Note: every value here is a machine-learned estimate of the named method's result; none was calculated or measured. Some random noise has been added.

Within surrogate HSE06, the association energy (energy released on pairing, with all species neutral) for Si2N2O containing Ni at a site normally held by N and the Cu-on-N substitution as nearest neighbours comes to 0.50 eV.
For the Co_i defect directly beside one Cu atom in an interstitial position in bulk 2H-WS2 (remark: all defects neutral), surrogate HSE06 gives the pairwise binding energy as 0.3 eV.
For the nearest-neighbour pair of B occupying one Zr site and a single Li atom replacing Zr in ZrSiO4 (I41/amd) (remark: all defects neutral), the pairwise binding energy at the surrogate HSE06 level of theory is 1.4 eV.
Surrogate HSE06 binding energy for a single Ag interstitial paired with Ni substituting for La at nearest-neighbour distance in hexagonal La2O3 (remark: all defects neutral): about 2.0 eV.
For substitutional vanadium with the S_i defect as its nearest neighbour in diamond, the pair binding strength (energy by which the neutral pair lies below its separate neutral constituents) expected from surrogate HSE06 is about 8.17 eV.
Using surrogate HSE06, we find that the pair binding energy (energy of the isolated neutral defects minus that of the neutral pair) for W substituting for Sr and one W atom in an interstitial position on neighbouring sites in SrTiO3 is 4.2 eV.
Surrogate HSE06 | the nearest-neighbour configuration of a single vanadium interstitial and Ge occupying one Cu site in Cu2O (Pn-3m) | pairing energy (isolated neutral defects minus neutral pair, positive if bound) | about 0.5 eV
The entry for the W-on-B substitution and interstitial B side by side in BAs records the surrogate HSE06 neutral binding energy (referenced to the two isolated neutral defects, positive if pairing is favoured) as 1.1 eV.
As for zinc-blende CdTe containing As occupying one Te site and the Hf_i defect as nearest neighbours, the binding energy (energy released when two neutral defects form a neutral pair) with surrogate HSE06 comes out at 2.14 eV.
In the surrogate HSE06 description of one S atom in place of a host C atom and one Ni atom in an interstitial position on neighbouring sites in SiC (F-43m) (remark: all defects neutral), the pair binding energy is 0.6 eV.
The short answer is that the surrogate HSE06 pair binding energy (neutral charge states, negative if unbound) for hafnon, HfSiO4 with C at a site normally held by O sitting right next to substitutional Sb on the Si site is 4.6 eV.
The surrogate HSE06 pair binding strength (energy by which the neutral pair lies below its separate neutral constituents) for the Fe interstitial adjacent to the N_O substitutional defect in bixbyite Sc2O3 is about 4.4 eV.
